## 1L SnO in contact with Pd(111)
ML-r2SCAN+rVV10 results
work per unit area to rigidly separate the interface: 2.3 J/m^2

## Ga2AsP(001)–TiSi2 interface
ML-DFT-r2SCAN results
interface energy: 1.0 J/m^2

## 1L WSe2 in contact with NiAl(110)
ML-r2SCAN+rVV10 results
work per unit area to rigidly separate the interface: 0.6 J/m^2

## C14H15BrN2O4 in P21
ML-r2SCAN+rVV10 results
effective mass (holes): 11 m_0

## amorphous Ga42Ge18Se40
ML-r2SCAN+rVV10 results
remark: a learned potential made the glass
Young's modulus: 57 GPa

## Ca3ZrSi2O9 in P21/c, Li substituting for Ca
ML-DFT-HSE06 results
remark: further charges may be stable
transition level ε(0/−) measured from the VBM: 0.8 eV

## CuZn on CdSe(0001)
ML-r2SCAN with HSE06 band edges results
remark: this method failed a lab check
n-type SBH: -0.1 eV

## cubic NaCl(100) on rhombohedral KPrO2(10-14)
ML-r2SCAN+rVV10 with HSE06 band edges results
remark: 4f levels left out
VBO (film − the substrate): -1.9 eV